Formula, Symmetry, Method, Estimated band gap [eV]
Al2TeSe2, R-3m, ML-HSE06+D3, 0.63
Li2PdHf2O7, P-1, ML-HSE06 hybrid DFT, 3.15